# A fitted model's guesses for possibly hypothetical materials

Formula	Space group	Method	Mean atomic volume [A^3/atom]
Be$_2$HgZnTe$_4$ (beryllium mercury zinc telluride)	#10	ML-r²SCAN+rVV10	26.7